These notes report only estimates from a machine-learned model of what the named methods would give, not calculations or measurements. Some random noise has been added.

What does ML-r2SCAN+rVV10 give for the work of separation after relaxation of the CuAu(101)/rutile-structured ZnF2(110) interface after the addition of chlorine impurities at 1.1e15 cm⁻² (remark: this method failed a lab check: a work of adhesion's change between two substrates)? 0.5 J/m².
ML-r2SCAN meta-GGA interfacial work of separation for Au(111) on MoN-terminated δ-MoN-structured MoN(11-20) with 5.4 hydrogen atoms per square nanometre trapped beneath the film (remark: not checked against measurements): 0.9 J/m².
If ML-r2SCAN+rVV10 is used for the NiAl(110)/anti-CdI2-structured Ta2C(01-12) stack with an amount of manganese equivalent to 0.50 ML between the layers (remark: this method has passed no lab check, and failed one on pairs that react), the resulting work of adhesion (energy per area to part the interface into relaxed surfaces, leaving the impurity where the energy is lower) is 4.04 J/m².
If ML-r2SCAN meta-GGA is used for the W(110)/orthorhombic perovskite-structured CaZrO3(001) interface after the addition of 5.4e14 atoms/cm² of carbon (remark: not checked against measurements), the resulting interfacial work of separation is 1.5 J/m².
For the film-substrate work of separation (including relaxation, with the impurity remaining on the surface where it is more stable) of a film of Co(0001) on molybdenum disilicide-structured WSi2(001) with oxygen at 4.9 atoms per nm² at the interface (remark: not checked against measurements), ML-r2SCAN meta-GGA yields 2.3 J/m².
The ML-r2SCAN meta-GGA data give the interfacial work of separation for an interface holding an amount of sulfur equivalent to 0.11 ML between Cu(111) and N-terminated TaN(0001) (tungsten carbide type) (remark: not checked against measurements) as 1.0 J/m².
For the relaxed separation energy per unit area for orthorhombic perovskite-structured LaScO3(100) covered first with an amount of fluorine equivalent to 1 ML and then with Sr(001) (remark: this method failed a lab check: a work of adhesion's change between two substrates), the ML-r2SCAN+rVV10 value is 1.2 J/m².
For Al(111) bonded to TiSi-terminated Mn5Si3-structured Ti5Si3(0001) with 4.2e14 nitrogen atoms per square centimetre in between (remark: this method has passed no lab check, and failed one on pairs that react), the relaxed film-substrate work of separation expected from ML-r2SCAN+rVV10 is 2.3 J/m².
Note on Ta(110) on HfO2(-111) (baddeleyite type) with nitrogen at an areal density of 5.7 nm^-2 between them (remark: this method failed a lab check: a work of adhesion's change between two substrates): relaxed work of adhesion with ML-r2SCAN+rVV10 is 1.63 J/m².
Question: For the Rh(111)/zircon-structured ZrSiO4(100) boundary decorated with chlorine at 0.57 monolayer coverage (remark: this method failed a lab check: a work of adhesion's change between two substrates), what is the film-substrate work of separation (including relaxation, with the impurity remaining on the surface where it is more stable) in ML-r2SCAN+rVV10? Answer: about 0.5 J/m².
Q: What is the ML-r2SCAN meta-GGA work of separation after relaxation for CuAu(101) deposited over carbon at a coverage of 0.85 ML on tugarinovite-structured WO2(100) (remark: not checked against measurements)? A: about 0.79 J/m².
For the relaxed interfacial work of separation for a film of Ir(111) on Fe2P-structured Pd2Si(11-21) with 7.5 atoms/nm² of oxygen at the interface (remark: not checked against measurements), the ML-r2SCAN meta-GGA value is 1.4 J/m².
If ML-r2SCAN+rVV10 is used for TiN(001)/sinoite-structured Si2N2O(110) with oxygen at 4.0 atoms per nm² between film and substrate (remark: this method failed its lab check), the resulting relaxed work of adhesion is about 1.8 J/m².
According to ML-r2SCAN+rVV10, the relaxed film-substrate work of separation for Ca(111) on Ti-terminated 211 MAX-structured Ti2AlC(0001) with a sheet density of 1.3e15 sulfur atoms per cm² trapped beneath the film (remark: this method has passed no lab check, and failed one on pairs that react) equals 3.03 J/m².
Turning to an interface holding an amount of carbon equivalent to 0.40 ML between Ni(111) and ZrO2(001) (tetragonal zirconia type) (remark: this method failed a lab check: a work of adhesion's change between two substrates), the ML-r2SCAN+rVV10 relaxed separation work (lower of the values for leaving the impurity on the film or on the substrate) amounts to 1.0 J/m².
Using ML-r2SCAN+rVV10, we find that the interfacial work of separation (both surfaces relaxed, impurity retained by the one that binds it more strongly) for Pb(001) in contact with B-terminated aluminium diboride-structured NbB2(0001) across an interface containing 7.0 carbon atoms per square nanometre (remark: this method has passed no lab check, and failed one on pairs that react) is about 0.6 J/m².
